# ML estimates for materials that may not exist

ML-r2SCAN predicts that SrBiAsO5 in P-4 has a conduction-band effective mass of 0.90 m_e.
ML-r2SCAN gives amorphous Co61Si13B19Bi7 (remark: a learned potential made the glass) a density ρ of 8.20 g/cm3.